Surrogate-model predictions for possibly hypothetical materials (not calculations)

[ML-r2SCAN] non-crystalline Si21.9Al12.2Sr1.8O64 (remark: a learned potential made the glass): formation energy = -3.00 eV/atom
[ML-r2SCAN] B1 Ni3(151) surface (Cmcm): surface energy = 2.50 J/m2
[ML-r2SCAN] BaFe8CrSi4 (I4/mcm), (112) surface: surface energy = 1.59 J/m2
[ML-r2SCAN] non-crystalline Si27.7Hf5.7O66.7 (remark: a learned potential made the glass): static dielectric constant = 5.04
[ML-HSE06] S6 Sc3 Sn1(21-31) surface (R-3), from the bulk band edges: ionization potential = 5.75 eV
[ML-r2SCAN] Ba1 Co4 Fe5 P2 (Cmcm): shear modulus = 60 GPa
[ML-r2SCAN and r2SCAN+rVV10] Br4 Cs3 F4 Fr1 (I4/mmm): static dielectric constant = 8.6
[ML-r2SCAN] Au1 C2 Ga1 Hf4 (P-6m2): plasma frequency = 3.88 eV
[ML-r2SCAN] La3Si7Ge4 (C2/m): plasma frequency = 3.45 eV
[ML-r2SCAN] Ag2 Ca1 Pd3(10-10) surface (P6/mmm): work function = 3.32 eV
[ML-r2SCAN+rVV10] non-crystalline GeAsSe (atomic ratio Ge:As:Se = 39:39:22) (remark: a learned potential made the glass): Young's modulus = 39.1 GPa
[ML-r2SCAN+rVV10] wurtzite-structured GaN(11−20)–Ru(0001) interface (remark: this method failed a lab check): work of separation = 2.46 J/m²
[ML-r2SCAN] B5 Lu3 O12(010) surface (Pmna): ionization potential = 6.21 eV
[ML-r2SCAN+rVV10 with HSE06 band edges] shcherbinaite-structured V2O5(001)–Rh(001) interface: electron barrier = 0.49 eV
[ML-PBEsol] CaMg2Si2 (I4/mmm): resistivity at 300 K = 33.7 μΩ cm
[ML-r2SCAN] Al1 In2 Pt5 (Pbam): plasma frequency = 3.82 eV
[ML-evGW0] O12 Rb4 Sn2 Zr3 (R-3c): estimated band gap = 5.85 eV
[ML-HSE06] Fr3ScF6 (Fm-3m), F vacancy (remark: further charges may be stable): transition level above valence band (0/-1) = 7.72 eV
[ML-r2SCAN] Co7 Fe5 Pd1 Sb6 (Fddd): shear modulus = 50 GPa
[ML-r2SCAN] amorphous Cu68La17Sc15 oxynitride with 50% N (remark: a learned potential made the glass): static dielectric constant = 19.7
[ML-r2SCAN with HSE06 band edges] Zr3Ir/ZnO(000-1) (remark: this method failed a lab check): electron barrier = -0.05 eV
[ML-HSE06] B3 C3 Li1 N2 (P-1): electronic permittivity = 5.98
[ML-r2SCAN] Cu, Mn as a dilute alloying solute: heat of solution from its element = 0.16 eV
[ML-PBEsol] Ga6Co14Cu2Pd (P4/mmm): bulk modulus = 203 GPa
[an ML model of a dielectric-dependent hybrid with spin–orbit coupling] NaTaO3/KSbO3 (substrate: BaTiO3(001)) (remark: this method failed a lab check): electron barrier from the first layer into the second = -2.87 eV
[ML-HSE06] Mg8 O1 S7 (I4/mmm): electronic permittivity = 4.73
[ML-r2SCAN+rVV10] Co1 Cs1 Ge1 S5 (Pmn2_1): bulk modulus = 29.9 GPa
[ML-r2SCAN+rVV10] ZnO(10-10) deposited on Ti3B4(001), coincidence cell 2 (remark: this method failed a lab check): work of separation = 2.80 J/m²
[ML-HSE06] Bi1 Cl4 Cs1 (Cmc2_1): estimated band gap = 3.65 eV
[an ML model of the study of adsorption in HSE06 (starting from r2SCAN's structures)] TiSi2O6 (P21), (100) surface: adsorption energy of S by HSE06 = 1.14 eV
[ML-r2SCAN] Mg3Ag2Sn4P8 (Pm): static dielectric constant = 12.8
[ML-HSE06 with spin–orbit coupling] SiGe (Ge content 65.625%)/SiGe (Ge content 43.75%) (substrate: Zn0.125Cd0.875Se(001)) (remark: this method failed a lab check): hole barrier from the first layer into the second = 0.11 eV